| compound | symmetry | case | method | remark | result |
|---|---|---|---|---|---|
| Zr4FePd intermetallic | P4/mcc, tetragonal | - | ML-DFT (r2SCAN) | - | plasma frequency ωp 2.31 eV |
| indium gallium uranium sulfide InGaUS6 | P-31c, trigonal | - | ML-DFT (r2SCAN) | - | bulk elastic modulus 42.7 GPa |
| AlAs(001) covered by K | - | - | ML-DFT (r2SCAN) | - | specific interfacial energy -0.04 J m-2 |
| CsKZrGeTe4 | P-1, triclinic | - | ML-DD-r2SCANH with spin-orbit coupling | - | predicted energy band gap 1.37 eV |
| tungsten beryllium silicide W2Be3Si | P4_332, cubic | - | ML-DFT (r2SCAN) | - | bulk elastic modulus 236 GPa |
| Ce3GeTe2 | C2/m, monoclinic | - | ML-DFT (r2SCAN) | - | plasma frequency ωp 1.67 eV |
| Mg4Ag2Sn | P1 | - | ML-DFT (r2SCAN) | - | shear modulus G 19.5 GPa |
| Ba0.5Sr0.5HfO3/KTaO3 on PrScO3(001) | - | - | an ML model of a dielectric-dependent hybrid + SOC | this method failed a lab check | VBO (Ba0.5Sr0.5HfO3 relative to KTaO3) -0.27 eV |
| film of Pt(001) on Sc-ended ScB2(0001) | - | - | ML-r2SCAN+rVV10 | this method failed a lab check | work of separation 5.74 J m-2 |
| Pnma NiGe(001) on a P4/nmm AgLaOS(102) substrate | - | - | ML-r2SCAN+rVV10 with HSE06 band edges | this method failed a lab check | n-SBH 0.89 eV |
| barium beryllium oxide BaBe3O4 | Pa-3, cubic | - | ML-DFT (r2SCAN) | - | shear modulus G 83 GPa |
| TlVW2O8 | P-3m1 | (0001) surface, from the bulk band edges | ML-r2SCAN+U | - | VBM depth below vacuum 5.41 eV |